These calculated values have been blurred a little, so none is exact.

We report the approximate HSE06 energy barrier for migration along [0 1 0] for diffusion of the F_N-V_N complex in orthorhombic disilicon dinitride oxide (Cmc21, q = +3) (remark: r2SCAN's barrier changed by -0.31 eV from the smaller supercell to the larger, so it may not be converged in the cell's size; The guest and the vacancy have formal charges of one sign, so they may repel, and be kept together only by the definition; At the highest saddle the closed shell isn't the lowest electronic state) as about 4.4 eV.
If you need the E_rel (lowest found at r = 3.61 Å, q = +2, zero at the nearest pair) for a vanadium-for-Si substitution paired with a P-for-C substitution in 4H-silicon carbide (P63mc), approximate r2SCAN gives about 0.69 eV.
Entry for Si-site aluminum within amorphous Ti0.50(Si,Ge)0.50 contacting Si0.5Ge0.5 (site 11 of wide sample 3, neighbouring atoms: 7 Ti, 3 Si): approximate HSE06+SOC impurity segregation energy from the bulk = about -1.2 eV.
In the approximate r2SCAN+rVV10 with HSE06 band edges description of cubic GaN (110) grown on tetragonal AlInP2 (112) [zincblende (110)], the band offset VBM(GaN) − VBM(AlInP2) is -1.76 eV.
As for diffusion of the Ru_Ti-V_Ti complex in hcp titanium (P63/mmc), the E_f^vac with approximate r2SCAN comes out at about 1.96 eV.
According to approximate HSE06, the migration energy barrier E_m parallel to the (0 0 1) plane for diffusion of the Sn_Si-V_Si complex in 4H-silicon carbide (P63mc, q = -2, unpaired electrons: 2) equals 3.43 eV.
The minimum segregation energy that approximate r2SCAN assigns to the Pb impurity in Ta at T = 700 K is -0.25 eV.
For orthorhombic RuSb2 (110) grown on SiC (110) (F-43m), the band offset CBM(RuSb2) − CBM(SiC) expected from approximate r2SCAN+rVV10 with HSE06 band edges is about -0.97 eV.
For the ideal work of separation with unrelaxed surfaces of amorphous HfO2 covered by crystalline Nb3ScC4 (remark: a learned potential made the glass), approximate r2SCAN yields about 1.87 J/m^2.
Question: For interstitial sodium at the interface of Si0.5Ge0.5 grown on (001)-oriented germanium (impurity sheet density 1.55×10¹⁴ cm⁻²) (remark: the alloy is an ordered stand-in), what is the interface segregation energy with respect to a bulk-like site in Si0.5Ge0.5 in approximate r2SCAN? Answer: about 0.0 eV.
What does approximate HSE06 give for the (0/2-) charge transition level above the VBM of the Hf_Si–C_Si center in α-quartz silica (P3221) (remark: C_Si–Hf_Si(-2) can rearrange into a lower defect; C_Si–Hf_Si(-2) has rearranged away from the named sites; the host may rearrange around C_Si–Hf_Si(-2); C_Si–Hf_Si can rearrange into a lower defect)? about 6.9 eV.
We consider the V_N–C_N center in β-silicon nitride, for which the approximate HSE06 pair binding energy (> 0 is attractive) for C_N (q = +1) + V_N (q = +1) -> (C_N–V_N) (q = +2) is about -0.13 eV.
The approximate r2SCAN+rVV10 result for the work of separation without relaxation of monolayer WSe2 on Ir(100) is 1.28 J/m^2.
The approximate r2SCAN ideal work of separation with unrelaxed surfaces for amorphous HfO2 covered by crystalline TiWC2, with 2 O/nm² at the interface (remark: a learned potential made the glass) is 3.31 J/m^2.
The approximate PBE0 value of the pair binding energy (> 0 is attractive) for F_O (q = 0) + Y_Zr (q = -1) -> (F_O–Y_Zr) (q = -1) for the Y_Zr–F_O center in baddeleyite (zirconia) is about 0.52 eV.
Going by approximate r2SCAN, the E_m (3D) for Sn_i diffusion in bixbyite scandium oxide (Ia-3, q = +4) should be 2.2 eV.
The short answer is that the approximate PBE0 acceptor ionization energy (0/-) for the F_i–Y_Ca center in cubic calcium fluoride (CaF2) (Fm-3m) (remark: the host may rearrange around Y_Ca–F_i(-1)) is about 9.55 eV.
The approximate r2SCAN functional places the migration energy barrier E_m parallel to the (0 0 1) plane for Ga_i diffusion in bulk 2H-tungsten diselenide (P63/mmc, q = +1) (remark: r2SCAN's barrier changed by -0.13 eV from the smaller supercell to the larger, so it may not be converged in the cell's size) at 1.34 eV.
